# Learned estimates of DFT results for possibly hypothetical materials (not calculations)

At the ML model of a learned potential level, amorphous Si₂₀.₉Ta₇.₈La₃.₉O₆₇.₃ shows a specific mass of 3.91 g/cm^3. According to ML-r2SCAN, Ca8Hf3GeO16 (space group Cm) has a K0 of 123 GPa. According to ML-r²SCAN with HSE06 band edges, NiBi2 on BAs(001) (remark: this method failed a lab check) has an n-type Schottky barrier height of 1.36 eV. At the ML-r²SCAN+rVV10 level, amorphous Ga46Sn36Zr18 oxide (remark: a learned potential made the glass) shows a gravimetric density of 5.85 g/cm^3. According to ML-DD-RSH-CAM, interstitial H in In4Sn3O12 (space group P1) (remark: further charges may be stable) has a (+/0) CTL above the VBM of 3.80 eV. According to ML-r²SCAN with HSE06 band edges, Sr on Cd's site in Cd2Si2AsP3 (space group C2) (in the growth that favours it most) (remark: further charges may be stable) has a defect formation energy at mid-gap of 1.65 eV. At the ML model of a dielectric-dependent hybrid + spin-orbit coupling level, the interface of NaSbO₃ with BaZrₓTi₁₋ₓO₃ (x = 0.25), pseudomorphic on LaAl₀.₅Sc₀.₅O₃(001) (remark: this method failed a lab check) shows a conduction band offset Ec(second layer) − Ec(first layer) of 1.04 eV. At the ML-HSE06 level, C3H7ClFN (space group P21/c) shows a predicted band gap of 6.87 eV. At the ML-r2SCAN level, the Ti₃Ta/a-HfO₂ interface (remark: a learned potential made the glass; this method failed a lab check) shows an effective work function of the metal on the dielectric of 3.60 eV. According to ML-r2SCAN, tetragonal ZnSbP (space group #76) has a K0 of 58 GPa. According to ML-r²SCAN+rVV10, trigonal Mg₂B₂Te₅ (space group #164) (T/K = 300) has a lattice thermal conductivity without isotope scattering of 3.7 W/mK. According to ML-r2SCAN, tetragonal YRhGe₃ (space group #107) has an electron-phonon resistivity at 300 K of 31.9 μΩ cm. According to an ML model of a learned potential, amorphous antimony-tellurium-selenium (30 at.% Sb, 33 at.% Te and 37 at.% Se) has a specific mass of 5.55 g/cm^3. At the ML-DD-RSH-CAM level, a Mg-on-La substitution in tetragonal La₂Ag₂O₂TeSe (space group #99) (remark: further charges may be stable) shows an acceptor ionization energy (0/-) of 0.01 eV. According to ML-HSE06 + spin-orbit coupling, In0.3125Al0.125Ga0.5625N/GaN on Cd0.25Zn0.75O(0001) (remark: this method failed a lab check) has a valence band offset Ev(first layer) − Ev(second layer) of 0.05 eV. According to ML-r²SCAN+rVV10 with HSE06 band edges, Fm-3m LaS(100) on Pmc21 ScAlN2(010) [wurtzite (10-10)] (remark: this method failed a lab check) has an n-type Schottky barrier height of 1.45 eV.